Output of a DFT surrogate for known or invented materials (not calculations)

amorphous As7Sb11Se82 was studied in ML-r²SCAN+D3 (remark: a learned potential made the glass), where its predicted gap without tail states equals 1.32 eV.
Within ML-r²SCAN, Sc2Au5Al5 [Pmmm] is found to have a formation energy of -0.60 eV/atom.
Within ML-r²SCAN, Pb2NiO4(TeO3) [P2_1/c] is found to have a mean electron effective mass of 1.06 m_e.
Within an ML model of the study of adsorption in HSE06 (starting from r²SCAN's structures), the (001) surface of W5ZnSi12 [Cmme] is found to have an adsorption energy of Cl by HSE06 of -1.21 eV.
Within ML-r²SCAN+U on a learned potential's paths, vacancy-mediated Zn self-diffusion in ZnNiMnF6 [P-31c] (ion charge: 1, path: the easiest) is found to have a migration barrier of 1.24 eV.
Within ML-r²SCAN, Hf4Ir3Pd [Pm] is found to have a shear modulus of 49 GPa.
Within ML-r²SCAN, La2RhPt3P4 [P-4m2] is found to have a formation energy of -1.16 eV/atom.
Within ML-r²SCAN, amorphous As14S64Te22 (remark: a learned potential made the glass) is found to have a static dielectric constant of 11.8.
Within ML-r²SCAN+rVV10, amorphous Si70Ge15Se10Zn5 oxide (remark: a learned potential made the glass) is found to have a Young's modulus of 58 GPa.
Within an ML model of a dielectric-dependent hybrid with spin–orbit coupling, KTa0.5Nb0.5O3/PbSnO3 on BaHf0.75Ge0.25O3(001) (remark: this method failed a lab check) is found to have a hole barrier from the first layer into the second of -0.21 eV.
The (10-12) surface of MoBiCs [P6_3/mmc] was studied in ML-r²SCAN, where its surface energy equals 0.20 J/m2.
The (100) surface of BaSrTi2O6 [Amm2] was studied in ML-r²SCAN, where its ionization energy equals 4.63 eV.
Within ML-r²SCAN+rVV10, La4Sc3AlS12 [Pnma] (remark: without LO-TO splitting) is found to have a highest zone-center phonon frequency of 440 cm-1.
ordered Mg0.5Cd0.5Te [I-42d] was studied in ML-r²SCAN+rVV10, where its predicted band gap equals 2.11 eV.
Within ML-r²SCAN, Ac3LuO6 [Cmcm] is found to have a mean electron effective mass of 0.46 m_e.
CaTl3NSF12 [R3m] was studied in ML-HSE06, where its predicted band gap equals 4.82 eV.
Within ML-r²SCAN, Ca2N on GaN(0001) is found to have an interface energy of 0.98 J/m².
Within ML-r²SCAN, KAsH3PtN2 [C2/m] is found to have a formation energy of -0.37 eV/atom.
Ge3As2H18N18O17 [P-1] was studied in ML-r²SCAN+rVV10, where its bulk modulus equals 30.1 GPa.
the Fm-3m Ca (100)/F-43m CuI (110) contact was studied in ML-r²SCAN+rVV10 with HSE06 band edges (remark: this method failed a lab check), where its electron barrier equals 0.97 eV.
Within ML-r²SCAN with HSE06 band edges, Al replacing Si (Al_Si) in La2Ti2SiO9 [C2/m] (remark: further charges may be stable) is found to have a transition level above valence band (0/-1) of 0.89 eV.
amorphous Ge32As36S32 was studied in ML-r²SCAN+rVV10 (remark: a learned potential made the glass), where its Young's modulus equals 34.0 GPa.
Within ML-r²SCAN, the (001) surface of Ca7La5Os4O24 [P1] is found to have a surface energy of 1.16 J/m2.
The (110) surface of ZrMnCo4Al2 [I4_1/amd] was studied in ML-r²SCAN, where its surface energy equals 2.28 J/m2.